Every entry in this file is a machine-learned estimate of what the listed functional would return, not a calculated or measured result. Some random noise has been added.

According to estimated HSE06, the vacancy-dopant cluster binding energy (amount by which the neutral cluster lies below all its isolated neutral parts) for a vacant site bordered by one B and one As in substitutional positions in Si equals 2.6 eV.
The entry for Ge substituting for B paired with the N interstitial at nearest-neighbour distance in BAs (F-43m) (remark: all defects neutral) records the estimated HSE06 binding energy as 1.1 eV.
Using estimated r2SCAN+rVV10, we find that the work of separation (relaxed, with the impurity staying on whichever surface gives the lower energy) for Pd2Si(0001) (Fe2P structure) coated with W(110), with 11.1 atoms of C per square nanometre at the boundary (remark: this method has passed no lab check, and failed one on pairs that react) is 2.5 J/m2.
Note that the estimated HSE06 binding energy (neutral pair relative to its separate neutral parts, positive if bound) for a pair of adjacent defects in SiGe comprising Na at a site normally held by Si and one Zr atom in place of a host Ge atom is 2.8 eV.
For one Al atom in place of a host Ga atom and the Cd_Ga substitutional defect in adjacent positions in the β-Ga2O3 lattice, the defect-pair binding energy (all species neutral, positive for attraction) expected from estimated HSE06 is about 0.6 eV.
The estimated HSE06 functional places the neutral binding energy (referenced to the two isolated neutral defects, positive if pairing is favoured) for a single Cd atom replacing Ge immediately neighbouring the O_Ge substitutional defect in Ge at 1.76 eV.
Entry for a single In atom replacing Si at an interface site in the La/Si(001) stack (remark: an idealized interface): estimated r2SCAN interface segregation energy = -2.0 eV.
System: the Ir (fcc)/Si(110) interface with a single F interstitial (remark: an idealized interface); functional: estimated r2SCAN; interfacial segregation energy (energy at the preferred interface site, taking the semiconductor interior as zero): -1.74 eV.
The predicted work of adhesion (energy per area to part the interface into relaxed surfaces, leaving the impurity where the energy is lower) for Au(111) on SrO-ended SrTiO3(001) (cubic perovskite structure) with C impurities at 5.5e14 cm⁻² where the two meet (remark: this method failed a lab check: a work of adhesion's change between two substrates), using estimated r2SCAN+rVV10, is 0.7 J/m2.
The neutral-pair binding energy (positive when the pair is more stable than its separate neutral parts) that estimated HSE06 assigns to monolayer WS2 with the Se-on-S substitution sitting right next to a single Hf adatom is -0.7 eV.
As for the Ir(001)/anti-CdI2-type Nb2C(01-11) boundary decorated with P at an areal density of 10.2 nm^-2 (remark: not checked against measurements), the relaxed work of separation (impurity left on the energetically preferred surface) with estimated r2SCAN comes out at 2.2 J/m².
What does estimated r2SCAN give for the relaxed work of separation of the Ta(110)/TiN(001) (rock salt structure) interface with S at an areal density of 2.2 nm^-2 (remark: not checked against measurements)? 0.6 J/m2.
